Surrogate-model predictions

GaP, As_Ga–V_Ga complex carrying total charge -1, zinc-blende
functional: ML-r2SCAN
kinetic barrier to long-range diffusion: 2.53 eV

bulk 2H-MoS2, Ca_Mo-V_S pair
functional: estimated HSE06
remark: shallow levels aren't counted
ε(-1/-2) − E_V: 0.92 eV

Si3N4 (P63/m), S_N bound to a nearest-neighbour N vacancy carrying total charge 0, β-phase
functional: ML-predicted HSE06
kinetic barrier to long-range diffusion: 5.18 eV

A-type La2O3, complex of a strontium atom occupying a lanthanum site and an iron interstitial
functional: ML-predicted HSE06
remark: shallow levels aren't counted
energy of the +3/+2 transition above the valence band top: 1.01 eV

Si2N2O (Cmc21), vacant O site directly beside the Hf_Si substitutional defect
functional: surrogate HSE06
complex binding energy, Hf_Si(0) + v_O(0) → Hf_Si–v_O(0): 0.79 eV

BN, mobile interstitial La carrying total charge +3, hexagonal
functional: surrogate r2SCAN
migration energy: 0.79 eV

m-HfO2, nearest-neighbour pair of the Hf vacancy and a single In atom replacing Hf
functional: estimated HSE06
E_B (neutral): 0.8 eV

α-Al2O3 (R-3c), Re_Al substitutional defect next to a single C atom replacing Al
functional: estimated HSE06
remark: shallow levels aren't counted
thermodynamic -1/-3 level above the valence band: 5.83 eV

hafnon, HfSiO4, complex of substitutional beryllium on the hafnium sublattice and carbon at an oxygen site
functional: ML-predicted HSE06
remark: shallow levels aren't counted
thermodynamic +4/+2 level above the valence band: 1.85 eV

bixbyite In2O3, Sc substituting for In in the first coordination shell of Be at a site normally held by In
functional: estimated HSE06
remark: shallow levels aren't counted
transition level above valence band (0/-1): 1.24 eV

TiC (Fm-3m), scandium hopping via vacancies, rock-salt, on C's site, paired with a vacancy of C
functional: ML-r2SCAN
migration barrier: 4.72 eV

wurtzite ZnO, single P atom replacing Zn with interstitial Li as its nearest neighbour
functional: surrogate HSE06
remark: shallow levels aren't counted
+4/+2 ionization level above the VBM: 1.31 eV